Machine-learning estimates for known or invented materials (not simulated directly)

Within ML-DFT (r2SCAN), Cu3Ag3Ta2Se8 [R3m] is found to have an isotope-pure κph at T = 300 K, averaged over directions (BTE, r2SCAN) of 1.27 W/(m·K).